Surrogate-model predictions

Fd-3m LaRu2(100) on Pna21 MgGeN2(010) was studied in ML-predicted r2SCAN+rVV10 (remark: this method failed a lab check: work of separation), where its work of separation equals 2.79 J/m². Within ML-predicted r2SCAN+rVV10, P42/mmc PtS(101) on R3m GeTe(11-20) is found to have a work of separation of 0.87 J/m². Within ML-predicted r2SCAN+rVV10, a W(110) coating on CoSi2(110) (fluorite structure) (remark: this method has passed no lab check, and failed one on pairs that react) is found to have a work of separation of 4.63 J/m². P63/mmc MnSb(10-11) on P-3m1 HfTe2(0001) was studied in ML-predicted r2SCAN+rVV10, where its work of separation equals 0.7 J/m². a Sc(0001) coating on LaAlO3(10−10) (rhombohedral perovskite structure) was studied in ML-predicted r2SCAN+rVV10 (remark: this method failed a lab check: a work of adhesion's change between two substrates), where its work of separation equals 2.59 J/m². P42/mnm MoO2(100) on P41212 SiO2(100) was studied in ML-predicted r2SCAN+rVV10 (remark: this method failed a lab check: work of separation), where its work of separation equals 2.75 J/m². the Rh(100)/RuP2(010) interface was studied in ML-predicted r2SCAN+rVV10 (remark: this method failed a lab check: work of separation), where its work of separation equals 4.11 J/m². Zn(0001) on HfO2(101) (tetragonal zirconia structure) was studied in ML-predicted r2SCAN+rVV10 (remark: this method failed a lab check: a work of adhesion's change between two substrates), where its work of separation equals 0.48 J/m².